Rough figures, taken from calculations and perturbed at random.

The approximate r2SCAN number for the (0/-1) thermodynamic transition level above the valence band edge of the Ta-vacancy pair (TaHf–VO) in HZO (Pc, ordered arrangement of the alloy atoms) is about 4.2 eV.
The (+6/+4) thermodynamic transition level above the valence band edge for the C-Si pair (CO–SiHf) in HZO (Pc, ordered arrangement of the alloy atoms) (remark: the host may rearrange around C_O–Si_Hf(+6); C_O–Si_Hf(+6) may not be converged), according to approximate PBE0, is about 2.9 eV.
For a system consisting of Al on La's site next to Hf on La's site in hexagonal La2O3 (P-3m1) (remark: the host may rearrange around Al_La–Hf_La(+2)), the approximate HSE06 (+2/+1) thermodynamic transition level above the valence band edge is 0.49 eV.
In the approximate r2SCAN description of Si on C's site next to Ti on Si's site in 4H-SiC (P63mc), the (+1/0) thermodynamic transition level above the valence band edge is about 0.9 eV.
The approximate PBE0 result for the (0/-2) thermodynamic transition level above the valence band edge of the Cl-Hf pair (ClO–HfAl) in sapphire (alumina) (remark: Cl_O–Hf_Al(0) has rearranged away from the named sites; the host may rearrange around Cl_O–Hf_Al(0); the host may rearrange around Cl_O–Hf_Al(-2)) is 8.2 eV.
Next is an oxygen divacancy (VO–VO) in rutile germanium dioxide, where approximate HSE06 puts the (+2/+1) thermodynamic transition level above the valence band edge at about 2.71 eV.
